Compound & Theory & Remark & Work of separation [J/m²] \\
\hline
Zn (0001) on an anatase-type TiO$_{2}$ (101) substrate & ML-r2SCAN+rVV10 & this method failed a lab check & 0.54 \\
Pt (001) on a KCl (001) substrate & ML-r2SCAN+rVV10 & this method failed a lab check & 0.56 \\
Sr(001) on MoN(0001) (δ-MoN structure) & ML-r2SCAN+rVV10 & this method failed a lab check & 2.36 \\
Ag(001) on LiNbO3(11−20) (lithium niobate structure) & ML-r2SCAN+rVV10 & this method failed a lab check & 0.65 \\